Estimates for ideal, clean interfaces

When R-3m BaGeF6(10-10) on Fm-3m SrO(100) is calculated with estimated r²SCAN+rVV10, the work of separation is 0.41 J/m².
We ran estimated r²SCAN+rVV10 on AgInTe2 (001) (I-42d) deposited on KZnF3 (100) (Pm-3m) and found that its work of separation is 0.28 J/m².
When Fm-3m NbC(100) on P42/mnm TaO2(110) is calculated with estimated r²SCAN+rVV10, the work of separation is 0.88 J/m².
When Ni3S2 (10-11) (R32) deposited on Sc3InN (100) (Pm-3m) is calculated with estimated r²SCAN+rVV10, the work of separation is 2.45 J/m².
When a Pd (111)/B-terminated CuAl2-type W2B (001) stack is calculated with estimated r²SCAN+rVV10 (remark: this method has passed no lab check, and failed one on pairs that react), the work of separation is 4.35 J/m².
When Mo (110) (Im-3m) deposited on Nb2GaC (0001) (P63/mmc) is calculated with estimated r²SCAN+rVV10, the work of separation is 5.27 J/m².
We ran estimated r²SCAN+rVV10 on Ca(111) on Zr-ended CaZrO3(010) (orthorhombic perovskite structure) (remark: this method failed a lab check: a work of adhesion's change between two substrates) and found that its work of separation is 1.38 J/m².
When P21/c LaTaO4(100) on Pnma NaMgF3(001) is calculated with estimated r²SCAN+rVV10, the work of separation is 0.9 J/m².
When TbZn (110) (Pm-3m) deposited on Ti2AlC (0001) (P63/mmc) is calculated with estimated r²SCAN+rVV10, the work of separation is 3.14 J/m².
We ran estimated r²SCAN+rVV10 on Pmc21 InGaN2(100) [wurtzite (11-20)] on I-42m Cu2ZnGeSe4(001) and found that its work of separation is 1.36 J/m².
When Pd3S (001) (Cmcm) deposited on Al2O3 (01-12) (R-3c) is calculated with estimated r²SCAN+rVV10 (remark: this method failed a lab check: work of separation), the work of separation is 1.23 J/m².
We ran estimated r²SCAN+rVV10 on Be (0001) (P63/mmc) deposited on CdTe (110) (F-43m) (remark: this method failed a lab check: work of separation) and found that its work of separation is 0.61 J/m².
We ran estimated r²SCAN+rVV10 on Cmcm CrB(010) on Fm-3m Al(111) and found that its work of separation is 4.31 J/m².
We ran estimated r²SCAN+rVV10 on ZnSb2O6 (100) (P42/mnm) deposited on Rb2HgO2 (001) (I4/mmm) and found that its work of separation is 0.44 J/m².
When TaSi2 (10-11) (P6422) deposited on Mo2C (010) (Pbcn) is calculated with estimated r²SCAN+rVV10, the work of separation is 4.16 J/m².
We ran estimated r²SCAN+rVV10 on C2/c Pd5B2(100) on Fm-3m ZrO2(110) (remark: this method failed a lab check: work of separation) and found that its work of separation is 1.58 J/m².
When Pd4Se (100) (P-421c) deposited on CuAu (101) (P4/mmm) is calculated with estimated r²SCAN+rVV10, the work of separation is 3 J/m².
When I-42m V3S(110) on Pm-3m TiRu(100) is calculated with estimated r²SCAN+rVV10, the work of separation is 4.91 J/m².
When R-3m NaHoS2(10-14) on F-43m CuCl(110) is calculated with estimated r²SCAN+rVV10, the work of separation is 0.68 J/m².
When NiGe (101) (Pnma) deposited on YSe (100) (Fm-3m) is calculated with estimated r²SCAN+rVV10, the work of separation is 1.95 J/m².
When Fm-3m CdF2(111) on Cmcm BaPdS2(010) is calculated with estimated r²SCAN+rVV10, the work of separation is 0.68 J/m².
We ran estimated r²SCAN+rVV10 on Ag3Sn (100) (Pmmn) deposited on LiZn (110) (Fd-3m) and found that its work of separation is 1.91 J/m².
When Al (100) (Fm-3m) deposited on TiSe (10-10) (P63/mmc) is calculated with estimated r²SCAN+rVV10, the work of separation is 0.93 J/m².
We ran estimated r²SCAN+rVV10 on Fm-3m ZrB12(111) on Pmmn Ag3Sn(100) and found that its work of separation is 2.05 J/m².
When CuAl (001) (C2/m) deposited on ZrAl3 (001) (I4/mmm) is calculated with estimated r²SCAN+rVV10, the work of separation is 3.5 J/m².
We ran estimated r²SCAN+rVV10 on NbGa3 (101) (I4/mmm) deposited on Cr2AlC (0001) (P63/mmc) and found that its work of separation is 4.31 J/m².
We ran estimated r²SCAN+rVV10 on Pm-3m LaPd3(100) on P42/mnm MoO2(100) and found that its work of separation is 2.02 J/m².
When Y3Ge5 (001) (Fdd2) deposited on Tc (10-10) (P63/mmc) is calculated with estimated r²SCAN+rVV10, the work of separation is 3.59 J/m².
When Pt (110) (Fm-3m) deposited on CrSi2 (10-10) (P6222) is calculated with estimated r²SCAN+rVV10 (remark: this method failed a lab check: work of separation), the work of separation is 5.14 J/m².
We ran estimated r²SCAN+rVV10 on Ca3PN (100) (Pm-3m) deposited on InBr (010) (Cmcm) and found that its work of separation is 1.02 J/m².
We ran estimated r²SCAN+rVV10 on LaBO3 (101) (Pnma) deposited on Bi12GeO20 (100) (I23) and found that its work of separation is 0.77 J/m².
When SrAgP (10-10) (P63/mmc) deposited on Ca2Si (001) (Pnma) is calculated with estimated r²SCAN+rVV10, the work of separation is 1.04 J/m².